# Output of a DFT surrogate for real and hypothetical materials

We ran ML-r²SCAN+rVV10 on Rb$_{4}$Ag$_{6}$Bi$_{3}$IBr$_{18}$ (space group R3, #146) and found that its predicted band gap with SOC is 1.61 eV.
We ran ML-HSE on KTl$_{2}$BO$_{3}$ (space group P2$_{1}$/m, #11) and found that its predicted band gap with SOC is 2.34 eV.